- Ca3TeSe2 (P-3m1), Te on Se's site: ML-r2SCAN with HSE06 band edges (remark: further charges may be stable) transition level above valence band (+1/0) 0.01 eV